Predictions of a model fitted to DFT for materials that may not exist (not calculations):

Crystal; Method; Remark; Electron Schottky barrier [eV]
IGZO (11-20) [R3m] contacted by Ni2In3 (0001) [P-3m1]; ML-r²SCAN+rVV10 with HSE06 band edges; this method failed a lab check; 0.21
potassium fluoride (100) [Fm-3m] contacted by Mo3Ga (110) [Pm-3n], fit 2; ML-r²SCAN+rVV10 with HSE06 band edges; this method failed a lab check; 1.74
Pm-3m HoMg(110) on R-3m CuInO2(01-12); ML-r²SCAN+rVV10 with HSE06 band edges; "this method failed a lab check; 4f levels left out"; 0.00
CsS (011) [Immm] contacted by NdHg (100) [Pm-3m], fit 4; ML-r²SCAN+rVV10 with HSE06 band edges; "this method failed a lab check; 4f levels left out"; 0.82
Pnma Ru2Si(010) on R-3m RbLuSe2(10-14); ML-r²SCAN+rVV10 with HSE06 band edges; this method failed a lab check; 1.01
CaMg2Sb2 (10-11) [P-3m1] contacted by dicobalt silicide (001) [Pnma]; ML-r²SCAN+rVV10 with HSE06 band edges; this method failed a lab check; 0.67
zinc sulfide (10-10) [P63mc] [4H polytype] contacted by niobium (110) [Im-3m]; ML-r²SCAN+rVV10 with HSE06 band edges; this method failed a lab check; 1.08
platinum dioxide (010) [Pnnm] contacted by iron rhodium (111) [Pm-3m]; ML-r²SCAN+rVV10 with HSE06 band edges; this method failed a lab check; 1.00
yttrium orthoaluminate (110) [Pnma] contacted by ditungsten carbide (111) [Pbcn], fit 3; ML-r²SCAN+rVV10 with HSE06 band edges; this method failed a lab check; 2.90
Pnma PtSi(100) on Ia-3 Lu2O3(110); ML-r²SCAN+rVV10 with HSE06 band edges; this method failed a lab check; 2.03
Ag2BaGeS4 (001) [I-42m] contacted by V3B4 (001) [Immm]; ML-r²SCAN+rVV10 with HSE06 band edges; this method failed a lab check; 0.70
strontium titanate (100) [Pm-3m] contacted by gold (111) [Fm-3m]; ML-r²SCAN+rVV10 with HSE06 band edges; this method failed a lab check; 0.67